Properties predicted by machine learning for materials that may not exist (not simulated directly)

formula & space group & case & theory & remark & result \\
\hline
R-3m Sr2NI(10-14) on Fm-3m BaSe(100) & - & - & ML-r2SCAN+rVV10 & this method failed a lab check & work of separation 0.52 J/m² \\
Al$_2$Ag$_2$Sc(103) slab & I4/mmm & - & ML-r²SCAN & - & work function 4.19 eV \\
In0.625Ga0.375As/Zn0.5625Mg0.4375Se0.8125Te0.1875 on Zn0.125Cd0.875Se(001) & - & - & ML-HSE06 + SOC & this method failed a lab check & hole barrier from the first layer into the second 0.87 eV \\
amorphous As oxynitride with 23% N & - & - & ML-r²SCAN & a learned potential made the glass & formation energy -1.42 eV/atom \\
silicon lanthanum aluminum oxynitride glass (Si$_{0.61}$La$_{0.27}$Al$_{0.12}$O$_{0.588}$N$_{0.812}$) & - & - & ML-r²SCAN & a learned potential made the glass & static dielectric constant 13.6 \\
PtNb8Se20 & C2/m & - & ML-HSE06 & - & estimated band gap 0.00 eV \\
Ca$_{0.5}$Pb$_{0.5}$Sn$_{0.75}$Ti$_{0.25}$O$_3$–LaScO$_3$ heterointerface, coherently strained to (001)-oriented SrHfO$_3$ & - & - & an ML model of a dielectric-dependent hybrid + SOC & this method failed a lab check & hole barrier from the first layer into the second 0.82 eV \\
PdCoCrSrP$_3$ & Cmc2$_1$ & - & ML-r²SCAN & - & shear modulus 46.3 GPa \\
Al$_4$Na(114) slab & I4/mmm & - & ML-r2SCAN+rVV10 & - & work function 3.86 eV \\
Cu$_2$Sc$_2$TeSO$_8$ & C2 & - & ML-r²SCAN & - & formation energy -2.00 eV per atom \\
MgAlO$_5$As & P2$_1$/c & - & ML-r²SCAN & - & electronic permittivity 2.70 \\
C$_{13}$H$_{12}$ClNO & P$\bar{3}$m1 & - & ML-r²SCAN & without LO-TO splitting & highest zone-center phonon 3232 cm⁻¹ \\
silicon lanthanum oxynitride glass (Si$_{0.93}$La$_{0.07}$O$_{1.503}$N$_{0.308}$) & - & - & ML-r2SCAN+rVV10 & a learned potential made the glass & formation energy -2.64 eV/atom \\
KCs$_2$AsCl$_6$ & Fm$\bar{3}$m & - & ML-r2SCAN+rVV10 & - & hole mass 2.87 m_e \\
PdHf$_3$ & Pm$\bar{3}$n & - & ML-r²SCAN & - & bulk modulus 132 GPa \\
Ba7Sb2Te4 & P1 & - & ML-r2SCAN+rVV10 & - & formation energy -1.77 eV per atom \\
Al$_4$Ca$_{15}$O$_{21}$(010) slab & Cm & - & ML-r²SCAN & - & ionization energy 4.10 eV \\
Ga$_2$IrLa$_5$ & Pbam & - & ML-r²SCAN & - & bulk modulus 47.5 GPa \\
SnBeCaS$_3$ & P$\bar{1}$ & - & ML-r²SCAN & - & shear modulus 23.3 GPa \\
Y3Ta3Cu3S8 & Cmc21 & - & ML-r2SCAN+rVV10 & - & shear modulus 59 GPa \\
NaInS$_2$(10$\bar{1}$4) (R$\bar{3}$m)/Bi$_2$O$_3$(10$\bar{1}$) (P2$_1$/c) & - & - & ML-r2SCAN+rVV10 & this method failed a lab check & work of separation 0.52 J/m² \\
Sr3Lu2O6 & P42/n & - & ML-GGA-PBEsol & - & formation energy -3.11 eV per atom \\
Ca5Al24Ga16Ag20Pd5 & P-1 & - & ML-r²SCAN & - & shear modulus 43.7 GPa \\
Ag2MnSiS4 & I-42m & - & ML-HSE06 & - & electronic permittivity 5.44 \\
Se$_{0.7}$As$_{0.26}$Ge$_{0.04}$ glass & - & - & ML-r2SCAN+rVV10 & a learned potential made the glass & Young's modulus 13.8 GPa \\
Fe$_8$Ca$_2$P$_{21}$O$_3$ & Im$\bar{3}$ & - & ML-r²SCAN & - & plasma frequency 1.13 eV \\
C$_9$H$_{11}$NO$_5$(012) slab & P2$_1$ & - & ML-r2SCAN+rVV10 & - & ionization energy 5.99 eV \\
ScMg$_4$AgS$_6$ & Fddd & - & ML-r²SCAN & - & hole mass 0.85 m_e \\
In$_{0.375}$Al$_{0.625}$As$_{0.75}$P$_{0.25}$–Ga$_{0.875}$In$_{0.125}$As heterointerface, coherently strained to (001)-oriented GaAs & - & - & ML-HSE06 + SOC & this method failed a lab check & electron barrier from the first layer into the second -0.36 eV \\
ordered Sc$_{0.6}$In$_{0.4}$N & P$\bar{3}$m1 & In vacancy ($\mathrm{Va_{In}}$) diffusion, ion charge: 2, path: the easiest & ML-r2SCAN on a learned potential's paths & - & migration barrier 1.39 eV \\
Os(0001) coating on CaSnO$_3$(001) & - & - & ML-r2SCAN+rVV10 with HSE06 band edges & - & electron barrier 0.88 eV \\
monolayer PdS2 on ZrC(100) & - & - & ML-r2SCAN+rVV10 & - & unrelaxed work of separation 0.81 J/m² \\